# Surrogate-model predictions for possibly hypothetical materials (not simulated directly)

Fm-3m Au(110) on R-3m RbSmS2(0001), fit 2 / ML-r2SCAN+rVV10 with HSE06 band edges (remark: this method failed a lab check; 4f levels left out) / n-SBH: 2.87 eV
SrHf₄(PaO₄)₆ in R-3, rhombohedral, T/K = 300 / ML-r2SCAN / isotopically pure lattice thermal conductivity: 3.4 W/m-K